The neutral oxygen vacancy (V_O) in RbMgPO4 [Pna21] (at the O-rich extreme) was studied in ML-DFT (r2SCAN), where its net moment change equals 0.00 Bohr magnetons.

The neutral oxygen vacancy (Vac_O) in LaVO4 [I41/amd] (at the O-rich extreme) was studied in ML-DFT (r2SCAN), where its net moment change equals 0.00 Bohr magnetons.

The neutral lithium vacancy (V_Li) in LiMnSe2 [Pnnm] (at the Li-rich extreme) was studied in ML-DFT (r2SCAN), where its net moment change equals -1.30 Bohr magnetons.

The neutral carbon vacancy (V_C) in SrHfNi3C3O12 [R3] (at the C-rich extreme) was studied in ML-r2SCAN+U, where its net moment change equals 0.06 Bohr magnetons.

Within ML-DFT (r2SCAN), a neutral Pu vacancy in PuN4Al5 [P4/mmm] (Pu-rich) is found to have a net moment change of 4.08 Bohr magnetons.

Within ML-DFT (r2SCAN), the neutral oxygen vacancy (V_O) in PdPb2O6 [P-1] (at the O-rich extreme) is found to have a net moment change of -0.01 Bohr magnetons.

Within ML-DFT (r2SCAN), the neutral barium vacancy (V_Ba) in Ba2TiTe4 [I4/mmm] (at the Ba-rich extreme) is found to have a net moment change of 0.01 Bohr magnetons.

Within ML-DFT (r2SCAN), the neutral actinium vacancy (V_Ac) in Ra2AcRuO6 [C2/m] (at the Ac-rich extreme) is found to have a net moment change of 1.05 Bohr magnetons.

The neutral boron vacancy (V_B) in YIr12B6 [R-3m] (at the B-rich extreme) was studied in ML-DFT (r2SCAN), where its net moment change equals 0.01 Bohr magnetons.

A neutral S vacancy in Y2OS2 [P21/c] (S-rich) was studied in ML-DFT (r2SCAN), where its net moment change equals 0.00 Bohr magnetons.

Within ML-DFT (r2SCAN), the neutral nickel vacancy (V_Ni) in La3NiGaS7 [P63] (at the Ni-rich extreme) is found to have a net moment change of 0.02 Bohr magnetons.

Within ML-DFT (r2SCAN), the neutral barium vacancy (V_Ba) in Ba3InIr2O9 [P63/mmc] (at the Ba-rich extreme) is found to have a net moment change of 1.80 Bohr magnetons.